Task: estimate the ML-r2SCAN+rVV10 result for Y10Si3Ni6Te22Se4 (P1, triclinic).
Answer: plasma frequency 0.74 eV

Q: What does ML-r2SCAN meta-GGA give for the Sr-Pd-Ag compound SrPd2Ag4 (I4/mmm, tetragonal)?
A: The plasma frequency is 4.73 eV.

Task: estimate the ML-r2SCAN meta-GGA result for BaPdGa6 (Pm).
Answer: plasma frequency 4.49 eV

Q: What does ML-r2SCAN meta-GGA give for Zr4Ta11Mo8Pt15 (P4/mmm)?
A: The plasma frequency is 3.48 eV.

Q: What does ML-r2SCAN meta-GGA give for Sr2IrSi3 (strontium iridium silicide) (Fmmm, orthorhombic)?
A: The plasma frequency is 3.22 eV.

Q: What does ML-r2SCAN meta-GGA give for HfZr7Cu4B4 (Fm-3m)?
A: The plasma frequency is 2.31 eV.

Task: estimate the ML-r2SCAN meta-GGA result for the Li-La-Pr-Ga compound Li2La2Pr4Ga (Amm2, orthorhombic).
Answer: plasma frequency 2.00 eV

Task: estimate the ML-r2SCAN+rVV10 result for Ba3Pd6Sb2As (P-3m1).
Answer: plasma frequency 2.87 eV

Task: estimate the ML-r2SCAN meta-GGA result for Sr2Ni4Sb3As (P-4m2, tetragonal).
Answer: plasma frequency 3.92 eV

Q: What does ML-r2SCAN meta-GGA give for Ir2SiO7 (P21, monoclinic)?
A: The plasma frequency is 1.19 eV.

Task: estimate the ML-r2SCAN meta-GGA result for the Au-In-Sn compound Au5InSn (P4/mmm, tetragonal).
Answer: plasma frequency 7.45 eV

Task: estimate the ML-r2SCAN meta-GGA result for Pd15O2 (R-3).
Answer: plasma frequency 2.68 eV